Surrogate-model predictions

zinc monoselenide, diffusion of zinc-site hafnium via zinc vacancies, charge state 0
functional: ML-predicted r2SCAN meta-GGA
migration barrier: 1.58 eV